Values estimated by a neural network for possibly hypothetical materials (not first-principles results):

Formula & Theory & Work per unit area to rigidly separate the interface [J m⁻²] \\
\hline
NiTe$_2$/monolayer PtSe$_2$ & ML-r2SCAN+rVV10 & 0.32 \\
monolayer SnO on ZrN(100) & ML-r2SCAN+rVV10 & 0.93 \\
Ni(111)/monolayer BiOI & ML-r2SCAN+rVV10 & 0.68 \\
TiTe$_2$/monolayer Bi$_2$Se$_3$ & ML-r2SCAN+rVV10 & 0.25 \\
NiTe$_2$/monolayer WSSe (S side down) & ML-r2SCAN+rVV10 & 0.29 \\
1T-TaS$_2$/monolayer WSi$_2$N$_4$ & ML-r2SCAN+rVV10 & 0.32 \\
monolayer MoTe2 on Al(110) & ML-r2SCAN+rVV10 & 0.58 \\
ZrC(100)/monolayer MoSSe (S side down) & ML-r2SCAN+rVV10 & 0.64 \\
Bi(0001)/monolayer ZrNCl & ML-r2SCAN+rVV10 & 0.21 \\
HfTe$_2$/monolayer WSSe (Se side down) & ML-r2SCAN+rVV10 & 0.27 \\
NbN(100)/monolayer PtS$_2$ & ML-r2SCAN+rVV10 & 1.98 \\
monolayer HfSe2 on VTe2 & ML-r2SCAN+rVV10 & 0.27 \\
monolayer GaTe on Hf(0001) & ML-r2SCAN+rVV10 & 1.83 \\
TiC(100)/monolayer ZrS$_2$ & ML-r2SCAN+rVV10 & 0.63 \\
Ti$_2$CCl$_2$/monolayer BiOCl & ML-r2SCAN+rVV10 & 0.22 \\
Al(100)/monolayer SnSe$_2$ & ML-r2SCAN+rVV10 & 5.86 \\
monolayer MoSSe (S side down) on As(0001) & ML-r2SCAN+rVV10 & 0.28 \\
TaN(100)/monolayer Sb$_2$Te$_3$ & ML-r2SCAN+rVV10 & 1.86 \\
NbC(100)/monolayer ZrSe$_2$ & ML-r2SCAN+rVV10 & 0.95 \\
RhTe$_2$/monolayer SnS$_2$ & ML-r2SCAN+rVV10 & 0.26 \\
Ti(10$\bar{1}$1)/monolayer GaTe & ML-r2SCAN+rVV10 & 3.16 \\
Au(100)/monolayer TiS$_3$ & ML-r2SCAN+rVV10 & 0.71 \\
HfTe$_2$/monolayer SnSe$_2$ & ML-r2SCAN+rVV10 & 0.22 \\
Pt(110)/monolayer Bi$_2$Te$_3$ & ML-r2SCAN+rVV10 & 2.72 \\
monolayer MoSSe (Se side down) on VN(100) & ML-r2SCAN+rVV10 & 0.57 \\
Os(10$\bar{1}$0)/monolayer α-In$_2$Se$_3$ (tetrahedral In down) & ML-r2SCAN+rVV10 & 4.05 \\
monolayer PtTe2 on TiS2 & ML-r2SCAN+rVV10 & 0.31 \\
Ru(10$\bar{1}$1)/monolayer MoS$_2$ & ML-r2SCAN+rVV10 & 1.86 \\
NiSi$_2$(110)/monolayer GaSe & ML-r2SCAN+rVV10 & 0.33 \\
Pd(111)/monolayer GaS & ML-r2SCAN+rVV10 & 1.16 \\
Co(0001)/monolayer HfSe$_2$ & ML-r2SCAN+rVV10 & 1.03 \\
Ag(100)/monolayer PdS$_2$ & ML-r2SCAN+rVV10 & 0.80 \\